At the ML-r2SCAN+rVV10 level, Pt(111) (Fm-3m)/Y4C5(100) (Pbam) (remark: this method failed a lab check) shows a work of separation of 3.46 J/m².

According to ML-LDA, YTiB4 (Pbam, no. 55) has a compression modulus of 211 GPa.

At the ML-r²SCAN level, crystalline Ti3MoN4 on amorphous ZrO2 (remark: a learned potential made the glass) shows an unrelaxed work of separation of 2.04 J/m².

According to ML-HSE06, the (0001) BaZn7O8 surface (P3m1, no. 156) (from the bulk band edges) has an ionisation energy of 4.44 eV.

At the ML-r²SCAN level, the (01-18) surface of Ca2Ti4In6Ga3Ir3 (R-3m) shows a work function Φ of 3.92 eV.

At the ML-r2SCAN+U level, the (010) surface of Ca2GeO4 (Pbam) (from the bulk band edges) shows an ionisation energy of 4.86 eV.

At the ML-r²SCAN level, RhZn7 (Fm-3m, no. 225) shows a compression modulus of 122 GPa.

According to ML-r2SCAN+rVV10, a-Ba52Se48 (remark: a learned potential made the glass) has a Young's modulus (Y) of 30.9 GPa.

According to ML-RPBE, the (011) BaNb6O16 surface (Amm2, no. 38) has an E_ads(H) from RPBE of 0.14 eV.

According to ML-r2SCAN with HSE06 band edges, an Al dopant on a Zn site in ZnAu2F8 (P2_1/c, no. 14) (defect formation energy minimized over growth conditions) (remark: further charges may be stable) has a formation energy for E_F in the middle of the band gap of 0.74 eV.

According to ML-r2SCAN and r2SCAN+rVV10, Al2InGaSb4 (P2_1/m, no. 11) has a static dielectric constant ε_0 of 14.1.

According to ML-r2SCAN with HSE06 band edges, a H interstitial defect in MoInCl4 (C2/c, no. 15) (remark: further charges may be stable) has a (0/1-) charge transition level above the VBM of 1.65 eV.

According to ML-r2SCAN with HSE06's shift, amorphous Zr61Y29Ta10 oxide (remark: a learned potential made the glass; this method failed a lab check) has a predicted Tauc bandgap E_g of 5.06 eV.

According to ML-HSE06, Sn on the Ga site in CaMgGa4Sn2As8 (P1, no. 1) (remark: further charges may be stable) has a (1+/0) charge transition level above the VBM of 1.12 eV.

According to ML-r2SCAN with HSE06 band edges, a vanadium dopant on a Nb site in Sr2GaNbO6 (I4/m, no. 87) (defect formation energy minimized over growth conditions) (remark: further charges may be stable) has a formation energy for E_F in the middle of the band gap of 0.28 eV.

According to ML-r2SCAN, without spin-orbit coupling, over all directions, ZnBeTe2 (Pna2_1, no. 33) has an electron effective mass of 0.48 m_0.